- TiGe5O12 in C2: ML-r2SCAN compression modulus 61 GPa
- Mn₂CrAl in P4mm, tetragonal: ML-r2SCAN compression modulus 85 GPa
- Ti₃Ta₂Al₂ in Pmm2, orthorhombic: ML-r2SCAN compression modulus 141 GPa
- La3O3(PO4) in P21/c: ML-r2SCAN compression modulus 101 GPa
- copper monotelluride in P4₂/m, tetragonal: ML-r2SCAN+rVV10 compression modulus 33.2 GPa
- La2MgPd3Si4 in P-4m2: ML-r2SCAN compression modulus 112 GPa
- Dy₂₀Zn₂In₆Cu₃Pd₉ in R3̄m, rhombohedral: ML-r2SCAN compression modulus 78 GPa
- CsSrSn₆N₉ in P312, trigonal: ML-r2SCAN compression modulus 112 GPa